Surrogate-model predictions

1. tetragonal rutile SnO2, Se-Cu pair (Se_O–Cu_i): ML-HSE06 binding energy Eb for Se_O^0 + Cu_i^+1 ⇌ (Se_O-Cu_i)^+1 (> 0 is attractive) 0.43 eV
2. diamond-cubic Ge in Fd-3m, interstitial C next to interstitial H: estimated HSE06 binding energy Eb for neutral pair from neutral constituents (> 0 is attractive) 2.31 eV
3. N2 O1 Si2 in Cmc21, No. 36, Ca-Cu pair (CaSi–CuSi): ML-HSE06 binding energy Eb for Ca_Si^+1 + Cu_Si^0 ⇌ (Ca_Si-Cu_Si)^+1 (> 0 is attractive) 1.42 eV
4. 2H-WSe2 in P63/mmc, C on W's site next to F on Se's site: ML-HSE06 binding energy Eb for C_W^-1 + F_Se^+1 ⇌ (C_W-F_Se)^0 (> 0 is attractive) 1.17 eV
5. baddeleyite-type HfO2, Al-Cu pair (AlHf–CuHf): ML-HSE06 binding energy Eb for neutral pair from neutral constituents (> 0 is attractive) 1.29 eV
6. periclase (MgO), B-Ni pair (B_Mg–Ni_i): estimated HSE06 binding energy Eb for neutral pair from neutral constituents (> 0 is attractive) 1.8 eV
7. diamond (C), defect pair of Si on a lattice site and interstitial vanadium: ML-estimated HSE06 binding energy Eb for EF = Ev + Eg/2 (> 0 is attractive) 0.47 eV
8. CuAu-I ordered InGaAs2 in P-4m2, No. 115, Fe-N pair (FeGa–NAs), chemically ordered alloy: ML-HSE06 binding energy Eb for neutral pair from neutral constituents (> 0 is attractive) 0.24 eV